These notes report only estimates from a machine-learned model of what the named methods would give, not calculations or measurements. Some random noise has been added.

For substitutional Cu on the W site next to interstitial S in bulk 2H-WSe2, ML-estimated HSE06 gives the defect-pair binding energy (all species neutral, positive for attraction) as 1.2 eV.
Applied to N on the Sb sublattice in the first coordination shell of interstitial Nb in zinc-blende GaSb, ML-estimated HSE06 gives the pair binding strength (energy by which the neutral pair lies below its separate neutral constituents) as 2.0 eV.
Using ML-estimated HSE06, we find that the pair stabilization energy (energy saved by combining two neutral defects into a neutral complex) for the nearest-neighbour configuration of substitutional Li on the Hf site and a vacancy on the Hf sublattice in polar orthorhombic HfO2 is 0.2 eV.
The ML-estimated HSE06 neutral-pair binding energy (positive when the pair is more stable than its separate neutral parts) for substitutional Cr on the Si site next to Se at a site normally held by C in SiC (P63mc) is 2.99 eV.
